Surrogate-model predictions

According to estimated HSE, a potassium-for-hafnium substitution paired with a nitrogen-for-oxygen substitution in baddeleyite-type hafnium(IV) oxide (remark: shallow levels aren't counted) has a (+2/+1) charge transition level above the VBM of 1.52 eV. At the estimated HSE level, an aluminum-for-gallium substitution paired with an interstitial manganese atom in hexagonal gallium mononitride (remark: shallow levels aren't counted) shows a (+2/+1) charge transition level above the VBM of 1.62 eV.